Estimated by a model fitted to DFT

Ba on Hf's site next to interstitial Cr in monoclinic HfO2 was studied in ML-predicted HSE06, where its binding energy (attraction positive) for Ba_Hf(-2) + Cr_i(+1) → Ba_Hf–Cr_i(-1) equals 0.93 eV.

Au_Si with a neighbouring V_Si, q = +1 in SiC (3C) was studied in ML-HSE06, where its rate-limiting migration barrier equals 4.99 eV.